Formula & Symmetry & Case & Theory & Remark & Result \\
\hline
I41/amd YSi2(001) on I4/mmm Ba2ZrS4(001) & - & - & ML-r2SCAN+rVV10 & - & interface dipole 1.6 eV \\
Sc5Pt4Zn6 & Immm & - & ML-r2SCAN & - & rms Fermi velocity 3.8 ×10⁵ m/s \\
NiTa$_{5}$Te$_{12}$ & P4$_{2}$/mmc & - & ML-r2SCAN+rVV10 & - & highest plasma frequency 2.9 eV \\
Mg$_{4}$Zn$_{2}$Ga$_{5}$ & P2/m & - & ML-r2SCAN & - & elastic constant (C66) 25 GPa \\
amorphous silicon lanthanum oxynitride (La/(Si+La) = 0.16, N/(N+O) = 0.64) & - & - & ML-r2SCAN+rVV10 & a learned potential made the glass & mean coordination of the cations 4.5 \\
Bi2S3 & Pnma & interstitial Bi, in the growth that favours it most & ML-r2SCAN+rVV10 with HSE06 band edges & further charges may be stable & formation energy with Fermi level at valence band top (charge +2) -0.6 eV \\
Y$_{12}$Ni$_{5}$Lu & P3 & - & ML-r2SCAN & - & lowest plasmon 12 eV \\
Y$_{3}$B$_{6}$C$_{2}$As & C2 & - & ML-r2SCAN & - & Young's modulus 247 GPa \\